Approximate values from a learned model for real and hypothetical materials (not first-principles results).

When monoclinic ScTiN (C2/m) is calculated with ML-r2SCAN meta-GGA, the elastic shear modulus is 69 GPa.

We ran ML-r2SCAN meta-GGA on trigonal HfTa4MoAs6 (P3m1) and found that its elastic shear modulus is 105 GPa.